Surrogate-model predictions

1. TiO2, Si_i, q = +2, rutile: estimated r2SCAN diffusion barrier 0.92 eV
2. monoclinic HfO2, nearest-neighbour configuration of a single H interstitial and a single Ti atom replacing Hf: ML-estimated HSE06 (remark: shallow levels aren't counted) thermodynamic charge transition level (0/-2) from the valence band 4.39 eV